Machine-learning estimates, not calculations

ML-predicted r²SCAN+rVV10 predicts that Pm-3m TmIn3(100) on F-43m CdTe(100) (remark: this method failed a lab check: work of separation) has a work of separation of 1.18 J/m².
ML-predicted r²SCAN+rVV10 predicts that Pnma HfSi(001) on P6/mmm YSi2(10-11) has a work of separation of 2.04 J/m².
ML-predicted r²SCAN+rVV10 predicts that Pm-3m Ti3AlN(110) on I4/mmm Pt2Si(101) has a work of separation of 4.18 J/m².
ML-predicted r²SCAN+rVV10 predicts that Fm-3m DyH2(111) on Pm-3m TaIr3(111) has a work of separation of 3.12 J/m².
ML-predicted r²SCAN+rVV10 gives the interface between Rh(001) and MgWO4(010) (remark: this method failed a lab check: a work of adhesion's change between two substrates) a work of separation of 0.98 J/m².
ML-predicted r²SCAN+rVV10 gives Pm-3m HoRh(110) on P-31c Ti6O(10-10) a work of separation of 3.39 J/m².
ML-predicted r²SCAN+rVV10 predicts that P6/mmm YGa2(0001) on P-62m Pd2Si(0001) has a work of separation of 2.87 J/m².
ML-predicted r²SCAN+rVV10 predicts that Pmmm KAuO2(011) on I-42d CuInSe2(101) has a work of separation of 0.77 J/m².
ML-predicted r²SCAN+rVV10 gives P4/mbm Mo3B2(110) on Pnma SrH2(011) (remark: this method failed a lab check: work of separation) a work of separation of 1.88 J/m².
ML-predicted r²SCAN+rVV10 gives Pm-3m ScAl3(100) on I4/mmm In(110) a work of separation of 1.71 J/m².
ML-predicted r²SCAN+rVV10 gives P4_2/n Nb3Si(110) on Pnnm RuAs2(010) (remark: this method failed a lab check: work of separation) a work of separation of 3.88 J/m².
ML-predicted r²SCAN+rVV10 predicts that Im-3m Nb(110) on Fm-3m NbC(100) has a work of separation of 4 J/m².
ML-predicted r²SCAN+rVV10 gives Fd-3m LaMg2(100) on P6/mmm LaGa2(10-12) a work of separation of 2.07 J/m².
ML-predicted r²SCAN+rVV10 predicts that Fm-3m Cu(110) on R32 Ni3Se2(01-12) has a work of separation of 1.95 J/m².
ML-predicted r²SCAN+rVV10 predicts that P6/mmm ThIr5(11-21) on P6_3/mmc WB2(0001) has a work of separation of 5.66 J/m².
ML-predicted r²SCAN+rVV10 predicts that Fm-3m Co(100) on I4/mmm Gd2BiO2(101) has a work of separation of 1.9 J/m².